Approximate values from a learned model for known or invented materials

ML-HSE06 gives Y17CrMo3O36 (P1) an estimated energy gap of 2.63 eV.
ML-r2SCAN gives lead metastannate (Fd-3m, #227) a shear modulus G of 65 GPa.
ML-r²SCAN+rVV10 with HSE06 band edges predicts that 1L-WSi2N4 supported on Ru(10-10) (remark: this method failed a lab check) has a Schottky barrier Φ_n of 0.64 eV.
ML-HSE06 predicts that SbPd9Zn2 (I4_1/amd, #141) has an estimated energy gap of 0.00 eV.
ML-r²SCAN+rVV10 gives a film of cubic SrTiO3(110) on rhombohedral Ga2O3(0001) (remark: this method failed a lab check) a W_sep of 1.35 J/m².
ML-r2SCAN predicts that aluminium vanadate (P6_422, #181) has a high-frequency dielectric constant ε_∞ (r2SCAN) of 2.57.
ML-r2SCAN gives ZrCu5 on 3C-SiC(110) an areal energy density of the interface of 1.80 J/m².
ML-r²SCAN+rVV10 predicts that the (10-13) surface of Mg2CrO2N (P63mc) has an ionisation energy of 3.64 eV.
ML-r²SCAN+rVV10 predicts that the (10-11) surface of SmSI (R-3m, #166) (remark: 4f levels left out) has an ionisation energy of 6.48 eV.
ML-r²SCAN, from the Fermi surface predicts that Hf7Zr12Ta2N22 (Fm-3m) has a mean plasma frequency of 6.62 eV.
ML-r²SCAN with HSE06 band edges predicts that La3Se4 on Si(111), with segregated N (remark: this method failed a lab check) has a Schottky barrier Φ_n of 0.36 eV.
ML-HSE06 predicts that Zr2HfSrO7 (Cc, #9) has an electronic dielectric constant of 3.94.
ML-r²SCAN+rVV10 with HSE06 band edges gives Al(111) deposited on CaSnO3(001) a Schottky barrier Φ_n of 0.24 eV.
ML-r2SCAN gives Ba4Ag2Zr3 (C2/m, #12) a bare plasma frequency ω_pl of 1.79 eV.
ML-r²SCAN+rVV10 with HSE06 band edges predicts that Sn(100) on SrSnO3(001) (orthorhombic perovskite structure) has a Schottky barrier Φ_n of 0.21 eV.
ML-r²SCAN+rVV10 predicts that Co(0001) deposited on B-terminated MgB2(0001) (remark: this method failed a lab check) has a W_sep of 5.18 J/m².
ML-HSE06 gives a fluorine monovacancy in Be5B3O9F (Pnma, #62) (remark: further charges may be stable) an acceptor ionization energy (0/-) of 6.57 eV.
ML-r2SCAN gives ReAgF6 (P4_2/mcm, #132) (at T = 300 K) a lattice thermal conductivity κ_l in the absence of isotopic disorder of 0.70 W/(m·K).
ML-HSE06 with spin–orbit coupling predicts that the In0.25Al0.3125Ga0.4375N/In0.125Al0.375Ga0.5N heterojunction on a (10−10) GaN substrate (remark: this method failed a lab check) has a VBM of In0.25Al0.3125Ga0.4375N relative to In0.125Al0.375Ga0.5N of 0.11 eV.
ML-r²SCAN and r²SCAN+rVV10 predicts that germanium disulfide (R-3m, #166) has an electronic dielectric constant of 7.41.
ML-r²SCAN with HSE06's shift gives amorphous Si91Co9 oxynitride with 94% N (remark: a learned potential made the glass; this method failed a lab check) an estimated Tauc band gap of 3.81 eV.
an ML model of a dielectric-dependent hybrid with spin–orbit coupling gives the NaNb0.5Sb0.5O3/NaSbO3 heterojunction on a (001) SrTiO3 substrate (remark: this method failed a lab check) a VBM of NaNb0.5Sb0.5O3 relative to NaSbO3 of 0.23 eV.
ML-r2SCAN predicts that Ga2CrMn (P4/mmm, #123) has an estimated energy gap of 0.00 eV.
ML-r2SCAN predicts that Al3InLa2 (Fmmm, #69) has a K_0 of 63 GPa.